We used a machine-learned model to estimate what the named method would give for every value below; these are not calculations or measurements. Some random noise has been added.

With the ML-predicted r2SCAN functional, the separation energy per unit area (after relaxation, impurity kept on the side that minimizes the energy) for Tl(0001) in contact with sinoite-type Si2N2O(110) across an interface containing 9.9 N atoms per square nanometre (remark: not checked against measurements) works out to about 0.2 J/m².
The ML-predicted HSE06 value of the pair binding strength (energy by which the neutral pair lies below its separate neutral constituents) for the first-neighbour pair formed by substitutional Sr and the As-on-Ge substitution in Ge (Fd-3m) is 1.7 eV.
ML-predicted HSE06 defect-pair binding energy for the nearest-neighbour configuration of a single Si vacancy and substitutional Fe in Si (remark: all defects neutral): about 2.3 eV.
Entry for the Mg-on-Si substitution at the Pt2Ga3/Si(111) interface (remark: an idealized interface): ML-predicted r2SCAN dopant segregation energy (best interface site relative to the semiconductor interior, negative if the interface is preferred) = about -3.4 eV.
For the relaxed separation work (lower of the values for leaving the impurity on the film or on the substrate) of Ag(001) deposited over an amount of H equivalent to 1/2 ML on rock salt-type ZrN(001) (remark: not checked against measurements), ML-predicted r2SCAN yields 1.30 J/m2.
The ML-predicted r2SCAN prediction for the bulk-to-interface segregation energy of the F interstitial in the interfacial region of Nb3Pt (relaxed from COD 1538015)/Si(001) (remark: an idealized interface) is -1.9 eV.
Modelling one Ru atom in an interstitial position at the junction of amorphous B0.9Hf0.1O1.55 and Si(001) (remark: an idealized interface; a learned potential made the glass) with ML-predicted r2SCAN, one finds that the bulk-to-interface segregation energy is about 0.21 eV.
Question: For a film of Ir(111) on β-YF3-type YF3(111) with a sheet density of 5.0e14 F atoms per cm² at the interface (remark: not checked against measurements), what is the relaxed interfacial work of separation in ML-predicted r2SCAN? Answer: 0.7 J/m².
Turning to the N interstitial trapped by a monovacancy with four Se substituted in its first shell in silicon, the ML-predicted HSE06 trapping energy (energy released when the neutral cluster binds one more neutral interstitial) amounts to 0.1 eV.
